Estimated by a model fitted to DFT

## Pm-3m YbIn(111) on P-3c1 Mg4Nb2O9(0001)
ML-r2SCAN+rVV10 results
remark: this method failed a lab check: work of separation
work of separation W_sep: 1.84 J/m2

## cubic CoGa(110) grown on cubic ThGe(100)
ML-r2SCAN+rVV10 results
work of separation W_sep: 2.32 J/m2

## tetragonal TaAs(001) grown on orthorhombic W2C(111)
ML-r2SCAN+rVV10 results
work of separation W_sep: 4.48 J/m2

## rhombohedral Ti5Al2C3(0001) grown on rhombohedral TlSbTe2(0001)
ML-r2SCAN+rVV10 results
remark: this method failed a lab check: work of separation
work of separation W_sep: 2.36 J/m2

## orthorhombic CaAg(010) grown on orthorhombic NiGe(101)
ML-r2SCAN+rVV10 results
work of separation W_sep: 2.09 J/m2

## cubic TiIr3(110) grown on cubic SrTiO3(110)
ML-r2SCAN+rVV10 results
remark: this method failed a lab check: work of separation
work of separation W_sep: 2.31 J/m2

## cubic AcH2(110) grown on cubic LuMg(100)
ML-r2SCAN+rVV10 results
work of separation W_sep: 1.48 J/m2

## tetragonal Gd2BiO2(101) grown on hexagonal Be(10-11)
ML-r2SCAN+rVV10 results
work of separation W_sep: 1.44 J/m2

## hexagonal Co(10-10) grown on tetragonal NbP(001)
ML-r2SCAN+rVV10 results
work of separation W_sep: 4.29 J/m2

## P63mc AlN(10-10) on I-42d MgGeP2(100)
ML-r2SCAN+rVV10 results
work of separation W_sep: 1.39 J/m2

## monoclinic Ca3V2O8(11-2) grown on orthorhombic InGaN2(110) [wurtzite (10-10)]
ML-r2SCAN+rVV10 results
work of separation W_sep: 1.11 J/m2

## orthorhombic CoGe2(110) grown on hexagonal Hf2S(0001)
ML-r2SCAN+rVV10 results
work of separation W_sep: 4.13 J/m2